Estimates for ideal, clean interfaces

## Au(111)/TaAs(001)
estimated r2SCAN+rVV10 results
ideal work of separation: 3.63 J m-2

## Pmmn Cu3Ge(100) on P4/mmm CuAu(110)
estimated r2SCAN+rVV10 results
ideal work of separation: 2.59 J m-2

## V3B4(110)/TaMoN(001)
estimated r2SCAN+rVV10 results
ideal work of separation: 3.64 J m-2

## Ba2Nb5O9(001)/KBr(100)
estimated r2SCAN+rVV10 results
remark: this method failed a lab check: work of separation
ideal work of separation: 0.44 J m-2